# Properties predicted by machine learning for possibly hypothetical materials

When an As1 Bi2 Zn8(0 0 1) slab [C2/m, #12] is calculated with an ML model of the study of adsorption in HSE06 (starting from r²SCAN's structures), the adsorption energy of H by HSE06 is 0.3 eV.

When Ge1 Hf4 N3 [P63/mmc, #194] is calculated with ML-DFT (PBEsol), the formation energy is -1.6 eV/atom.

When MnGa2Ge4Ir [P-3m1] is calculated with ML-DFT (r2SCAN), the plasma frequency is 3.7 eV.

When amorphous Ge20Se68Te12 is calculated with ML-r²SCAN+D3 (remark: a learned potential made the glass), the formation energy is -0.1 eV/atom.

We ran ML-HSE06 with spin–orbit coupling on the junction between SiGe (Ge content 71.875%) and SiGe (Ge content 25%), strained to GaAs (110) (remark: this method failed a lab check) and found that its hole barrier from the first layer into the second is 0.3 eV.

We ran ML-r²SCAN+rVV10 on a C8 Hf5 Mg1 Po3 Ta2(1 1 0) slab [P-43m, #215] and found that its work function is 3.9 eV.

When the junction between NaSbO3 and SrSnO3, strained to CaZrO3 (001) is calculated with an ML model of a dielectric-dependent hybrid with spin–orbit coupling (remark: this method failed a lab check), the electron barrier from the first layer into the second is 1.4 eV.

When C1 N11 O6 Sc18 [Pmm2, #25] is calculated with ML-PBEsol with spin–orbit coupling, the resistivity at 300 K is 15 μΩ cm.

When Ga1 Ir3 Tb2 [R-3m, #166] is calculated with ML-DFT (r2SCAN), the resistivity at 300 K is 39 μΩ cm.

When a calcium self-interstitial in Ca1 Cu1 Sc1 Se3 [P21/m, #11] (at the defect's most favorable μ limit) is calculated with ML-r²SCAN+rVV10 with HSE06 band edges (remark: further charges may be stable), the formation energy with Fermi level in mid gap is 3.9 eV.

We ran ML-DFT (r2SCAN) on an In1 O3 Y1(10-14) slab [R-3c, #167] and found that its ionization potential is 6.2 eV.

We ran an ML model of a dielectric-dependent hybrid with spin–orbit coupling on the junction between Sr0.5Ca0.5Hf0.5Sn0.5O3 and Ba0.5Ca0.5Hf0.75Ge0.25O3, strained to SrTiO3 (001) (remark: this method failed a lab check) and found that its hole barrier from the first layer into the second is -0.3 eV.

When 1L ZrS2 in contact with Sb (01-12) is calculated with ML-r²SCAN+rVV10 with HSE06 band edges (remark: this method failed a lab check), the electron barrier is 0.3 eV.

We ran ML-r²SCAN+rVV10 on amorphous In8Ge29Se63 (at.%) (remark: a learned potential made the glass) and found that its formation energy is -0.3 eV/atom.

When a NdTe (100)/Y3Al5O12 (100) stack is calculated with ML-r²SCAN+rVV10 (remark: this method failed a lab check), the work of separation is 1.1 J/m².

When a Mn1 S4 Ti2(2 0 1) slab [C2/m, #12] is calculated with ML-DFT (r2SCAN), the surface energy is 0.5 J/m2.

We ran ML-r²SCAN+rVV10 on Ba3 Cl10 Mg2 [R-3m, #166] and found that its hole mass is 2.8 m_e.

When crystalline NbRuC2/a-HfO2 is calculated with ML-DFT (r2SCAN) (remark: a learned potential made the glass; this method failed a lab check), the effective work function is 4.4 eV.

We ran ML-r²SCAN and r²SCAN+rVV10 on ordered In0.875Ga0.125P [F-43m, #216] and found that its static dielectric constant is 13.

We ran ML-r²SCAN+rVV10 on Fd-3m La2Zr2O7(110) on R-3m Bi(01-12) (remark: this method failed a lab check) and found that its work of separation is 0.3 J/m².

When Cd2 In4 Y1 [I4/mmm, #139] is calculated with ML-DFT (r2SCAN), the shear modulus is 19 GPa.

When Ni5Mo2O8 [I4/mmm] is calculated with ML-r²SCAN+U, the bulk modulus is 176 GPa.

When a barium-on-lanthanum antisite defect in Ag5 Ba2 La1 O6 [C2/m, #12] is calculated with ML-hybrid DFT (HSE06) (remark: further charges may be stable), the transition level above valence band (0/-1) is 0.3 eV.

We ran ML-r²SCAN+rVV10 with HSE06 band edges on P213 ZrOS(110) on Fm-3m SrO(100) and found that its valence offset (film less substrate) is 0.4 eV.

We ran ML-r²SCAN with HSE06 band edges on praseodymium on the calcium site in Ca2 Hf1 O4 [Pbam, #55] (at the defect's most favorable μ limit) (remark: further charges may be stable) and found that its formation energy with Fermi level in mid gap is -1.3 eV.

We ran ML-r²SCAN with HSE06's shift on amorphous Ga16Si60Te5Se19 (at.%) (remark: a learned potential made the glass; this method failed a lab check) and found that its predicted Tauc gap is 1.2 eV.

When Au1 H11 I1 N3 W10 [C2/m, #12] is calculated with ML-r²SCAN+rVV10, the electron effective mass is 1.6 m_e.

When Cr1 Ni1 O4 [Cmcm, #63] is calculated with ML-r²SCAN+U, with HSE06's ε∞, the static dielectric constant is 8.

We ran ML-r²SCAN with HSE06 band edges on fluorine on the oxygen site in Co3 O9 Ti2 Zr1 [P21/c, #14] (remark: further charges may be stable) and found that its transition level above valence band (+1/0) is 2.9 eV.

When Cl on O's site in Ba6SrZr(BO3)6 [R-3] is calculated with ML-r²SCAN with HSE06 band edges (remark: further charges may be stable), the transition level above valence band (0/-1) is 4.9 eV.

We ran an ML model of a dielectric-dependent hybrid with spin–orbit coupling on the junction between β-Al0.5In0.5GaO3 and β-Al0.5In0.25Ga1.25O3, strained to β-AlIn0.5Ga0.5O3 (010) (remark: this method failed a lab check) and found that its electron barrier from the first layer into the second is 0.3 eV.

When an Au1 Na2 Np1 O6(2 1 1) slab [C2/m, #12] is calculated with ML-DFT (r2SCAN), the ionization potential is 6.3 eV.